Rough figures, taken from calculations and perturbed at random

Q: What does approximate HSE06 give for a complex of the Sr-on-Hf substitution and one Ti atom in place of a host Hf atom at nearest-neighbour separation in monoclinic HfO2 (P21/c)?
A: The binding energy (positive if they attract) (Sr_Hf(-2) + Ti_Hf(0) → Sr_Hf–Ti_Hf(-2)) is 0.74 eV.

Q: What does approximate HSE06 give for Mg in place of one Al atom next to a vacant Al site in θ-Al2O3 (C2/m) (remark: the host may rearrange around Mg_Al–v_Al(+1); Mg_Al–v_Al can rearrange into a lower defect; the host may rearrange around v_Al(+1))?
A: The complex binding energy for total charge +1 is 0.67 eV.

Q: What does approximate HSE06 give for substitutional Li on the Al sublattice paired with a Sc_Al substitution in wurtzite AlN?
A: The binding energy with the Fermi level at the valence band's top is -0.45 eV.

Task: estimate the approximate HSE06 result for the nearest-neighbour pair of Pt on the Si sublattice and C substituting for Si in Si-I.
Answer: binding energy in the neutral charge state 0.46 eV

Task: estimate the approximate HSE06 result for a single Cl atom replacing S immediately neighbouring Se substituting for S in 2H-MoS2 (P63/mmc).
Answer: binding energy (attraction positive) for Cl_S(+1) + Se_S(0) → Cl_S–Se_S(+1) -0.29 eV

Task: estimate the approximate HSE06 result for the Be_Si-Ge_Si pair in 4H-SiC (P63mc).
Answer: equilibrium binding energy at the valence band's top -0.03 eV

Q: What does approximate HSE06 give for the first-neighbour pair formed by Sn occupying one Si site and one Li atom in an interstitial position in α-quartz SiO2 (P3221) (remark: the host may rearrange around Sn_Si–Li_i(-1); the host may rearrange around Li_i(-1))?
A: The binding energy (positive if they attract) (Sn_Si(0) + Li_i(-1) → Sn_Si–Li_i(-1)) is 4.01 eV.

Q: What does approximate HSE06 give for C substituting for O beside a C atom occupying an O site in HfZrO4 (Pc) (an ordered alloy) (remark: a level of C_O–C_O may be missing)?
A: The defect-pair binding energy for C_O(+2) + C_O(+2) → C_O–C_O(+4) is 4.08 eV.

Task: estimate the approximate HSE06 result for As on N's site next to Cd on Ga's site in wurtzite GaN (P63mc) (remark: As_N–Cd_Ga can rearrange into a lower defect).
Answer: neutral complex dissociation energy 0.4 eV